ML estimates for known or invented materials (not simulated directly):

We ran an ML model of a dielectric-dependent hybrid+SOC on CaSnO<sub>3</sub>/Ba<sub>0.5</sub>Sr<sub>0.5</sub>Sn<sub>0.5</sub>Ti<sub>0.5</sub>O<sub>3</sub>, (001) orientation, at the in-plane lattice constant of LaInO<sub>3</sub> (remark: this method failed a lab check) and found that its conduction band offset E<sub>c</sub>(Ba<sub>0.5</sub>Sr<sub>0.5</sub>Sn<sub>0.5</sub>Ti<sub>0.5</sub>O<sub>3</sub>) − E<sub>c</sub>(CaSnO<sub>3</sub>) is 0.9 eV.